Machine-learning estimates, not calculations

compound; functional; remark; work of separation [J/m2]
Pm-3m Pd3Sn(100) on Pnma SrNbO3(010); ML-predicted r2SCAN+rVV10; -; 2.69
Cu(111) on a CeO2(111) substrate; ML-predicted r2SCAN+rVV10; this method failed a lab check: a work of adhesion's change between two substrates; 1.4
I4/mmm Cs2HgO2(101) on P-3m1 CaMg2Sb2(0001); ML-predicted r2SCAN+rVV10; -; 0.79
Im-3m Mo(110) on Immm V3B4(001); ML-predicted r2SCAN+rVV10; -; 5.13